# Estimates from a network trained on simulations for materials that may not exist (not simulated directly)

With ML-r²SCAN+D3, we obtain for a-Ge0.22Sb0.08S0.7 (remark: a learned potential made the glass) an estimated band gap excluding tail states of 2.31 eV.